Surrogate-model predictions

According to ML-predicted r²SCAN+rVV10, P21/m TaSe3(10-1) on Cmcm Fe3Al2Si4(001) has a work of separation of 1.58 J/m².

According to ML-predicted r²SCAN+rVV10, TaC (100) (Fm-3m) deposited on LaCuOSe (101) (P4/nmm) (remark: this method failed a lab check: work of separation) has a work of separation of 1 J/m².

At the ML-predicted r²SCAN+rVV10 level, I4/mcm Ta2Ni(110) on P-6m2 MoP(10-11) shows a work of separation of 5.03 J/m².

At the ML-predicted r²SCAN+rVV10 level, Pm-3m PrHg(110) on I-42d ZnSiAs2(100) (remark: this method failed a lab check: work of separation) shows a work of separation of 1.56 J/m².

At the ML-predicted r²SCAN+rVV10 level, Y2C (10-14) (R-3m) deposited on PtSn (10-10) (P6_3/mmc) shows a work of separation of 2.02 J/m².

At the ML-predicted r²SCAN+rVV10 level, Rh (110) (Fm-3m) deposited on PdGa (100) (P2_13) shows a work of separation of 3.53 J/m².

According to ML-predicted r²SCAN+rVV10, YB2 (11-20) (P6/mmm) deposited on TiAlN2 (001) (P4/mmm) [rock salt (100)] has a work of separation of 2.27 J/m².

According to ML-predicted r²SCAN+rVV10, the interface between Ga (010) and baddeleyite-structured HfO2 (001) (remark: this method failed a lab check: a work of adhesion's change between two substrates) has a work of separation of 1.09 J/m².

According to ML-predicted r²SCAN+rVV10, Pm-3n Cr3Si(100) on Fm-3m La(111) has a work of separation of 3.28 J/m².

At the ML-predicted r²SCAN+rVV10 level, Os (0001) (P6_3/mmc) deposited on TaP (001) (I4_1md) shows a work of separation of 5.98 J/m².

At the ML-predicted r²SCAN+rVV10 level, TaNi3 (010) (Pmmn) deposited on Mo3Ga (110) (Pm-3n) shows a work of separation of 5.56 J/m².

According to ML-predicted r²SCAN+rVV10, Pd3Sn (110) (Pm-3m) deposited on XeF4 (10-2) (P2_1/c) (remark: this method failed a lab check: work of separation) has a work of separation of 3.68 J/m².

At the ML-predicted r²SCAN+rVV10 level, Dy (10-10) (P6_3/mmc) deposited on Cu6Sn5 (001) (C2/c) shows a work of separation of 2.88 J/m².

According to ML-predicted r²SCAN+rVV10, TaSb2 (20-1) (C2/m) deposited on SrH2 (100) (Pnma) (remark: this method failed a lab check: work of separation) has a work of separation of 1.33 J/m².

At the ML-predicted r²SCAN+rVV10 level, NbRu (110) (P4/mmm) deposited on SmRh (100) (Pm-3m) shows a work of separation of 4.51 J/m².

At the ML-predicted r²SCAN+rVV10 level, SrTiO3 (110) (Pm-3m) deposited on SrN2O6 (110) (Pa-3) shows a work of separation of 0.68 J/m².